Estimates, from a fitted model

# ML-estimated band gap [electron volts]; ML-estimated volume per atom [Å³/atom]
LiAlSi2Se6: 3.1 24.2
In0.92Ga0.08N: 1.1 15.07
Na0.97K0.03InSnS4: 2.4 25.6
MgZn1.4Hg0.6Te3: 1.8 30.4
Bi0.1Sb0.9TeRh: 0.36 21.9
Cu2Fe2O5S2Sr3: 1.2 14.62
Ca2Mg2O2S2Zn: 4.0 16.22
Li6O22Rb5Sr11: 3.5 15.86
Bi2FO4Tb: 2.6 15.23
Pnma Fe2Si0.4Ge0.6O4: 2.9 11.07
Ba5CaTe6: 3.0 40.4
In0.31Ga1.69HgSe4: 1.9 25.7
C2GdIS4: 2.7 24.5
BiMgS4Y: 1.8 23.6
Mn2S7: 2.0 20.1
Al4NiO8Zn: 4.6 9.40